Neural-network predictions (not simulated directly).

- cubic Ce$_2$Sc$_3$Se$_5$ [Fm-3m]: ML-r2SCAN, from the Fermi surface mean plasma energy ħω_p 3.91 eV
- Mo8P5 on AlN(0001): ML-r2SCAN meta-GGA interface energy 2.31 J m-2
- NiAl(110) on SiO2(001) (α-cristobalite structure): ML-r2SCAN+rVV10 with HSE06 band edges E$_c$ − E$_F$ at the interface 3.21 eV
- monoclinic BaSc$_2$Si$_3$O$_{10}$ [P2$_1$/m]: ML-r2SCAN meta-GGA (remark: without LO-TO splitting) highest optical phonon frequency at Γ 1088 1/cm
- junction between In$_x$Ga$_{1-x}$Sb (x = 0.0625) and In$_x$Al$_{1-x}$As (x = 0.3125) on InAs(001): ML-HSE06 + SOC (remark: this method failed a lab check) conduction band offset E$_c$(In$_{0.3125}$Al$_{0.6875}$As) − E$_c$(In$_{0.0625}$Ga$_{0.9375}$Sb) -0.03 eV
- amorphous In2Ti2O7 on monolayer WSe2: ML-r2SCAN with hybrid band edges (remark: a learned potential made the glass; this method failed a lab check) ΔE$_c$ (In$_2$Ti$_2$O$_7$ relative to WSe$_2$) -0.20 eV
- MnLaTcO7 [P-3], (0001) surface: ML-r2SCAN+U+rVV10 VBM depth below vacuum 7.85 eV
- tetragonal molybdenum disilicide (101) contact to cubic SnF$_3$ (100): ML-r2SCAN+rVV10 with HSE06 band edges (remark: this method failed a lab check) E$_c$ − E$_F$ at the interface 1.14 eV
- P-3m1 Tm2O2S(01-11) on P42/mnm MgF2(100): ML-r2SCAN+rVV10 with HSE06 band edges (remark: 4f levels left out) valence band offset E$_v$(Tm$_2$O$_2$S) − E$_v$(MgF$_2$) 5.04 eV
- orthorhombic NiSr$_2$(001) surface [Immm]: ML-RPBE ΔE_O (RPBE) -1.90 eV
- molybdenum containing dissolved antimony at 550 kelvin: ML-r2SCAN meta-GGA free energy change per solute atom on segregation from the bulk to grain boundaries -1.15 eV
- La3BSe6 [Cmc21]: ML-r2SCAN+rVV10 CBM effective mass 1.14 m_e
- Mn3V7O9F11 [P4/nmm]: ML-r2SCAN and HSE06 static dielectric constant κ 13.1
- CoAl(110) on MgCO3(10−14) (calcite structure): ML-r2SCAN+rVV10 (remark: this method failed a lab check) reversible work per unit area to separate the interface into two free surfaces 0.44 J m-2
- Nd2MgNiO6 [R-3]: ML-r2SCAN+U m$_h$* 2.43 m_e
- orthorhombic ZrGeTe$_4$ [Cmc2$_1$], fluorine at the tellurium position: ML-HSE06 hybrid DFT (remark: further charges may be stable) E(+/0) - E$_{VBM}$ 0.70 eV
- monoclinic BaLuHfScN$_4$ [P2$_1$/c], T = 300 K: ML-r2SCAN meta-GGA κ$_{lat}$ without phonon-isotope scattering 5.6 W/mK
- Sn3(P2O7)2 [P21/c]: ML-r2SCAN meta-GGA static dielectric constant κ 9.6
- tetragonal Ca$_2$AgSn$_5$ [I-42m]: ML-r2SCAN meta-GGA modulus of elasticity in shear 13.9 GPa
- monoclinic Hg$_3$Tl$_2$S$_2$Br$_4$ [C2/m]: ML-HSEsol (remark: without LO-TO splitting) highest optical phonon frequency at Γ 328 1/cm
- orthorhombic NaPbMgInSe$_4$ [Pnc2]: ML-r2SCAN meta-GGA estimated energy band gap 1.07 eV
- GaSb/Hg0.125Zn0.6875Cd0.1875S on Si(001): ML-HSE06 + SOC (remark: this method failed a lab check) valence band offset E$_v$(GaSb) − E$_v$(Hg$_{0.125}$Zn$_{0.6875}$Cd$_{0.1875}$S) 2.35 eV
- ScPt on 6H-SiC(0001): ML-r2SCAN with HSE06 band edges (remark: this method failed a lab check) E$_c$ − E$_F$ at the interface 1.17 eV
- single-layer molybdenum diselenide/dicalcium nitride: ML-r2SCAN+rVV10 with HSE06 band edges (remark: this method failed a lab check) E$_c$ − E$_F$ at the interface 0.53 eV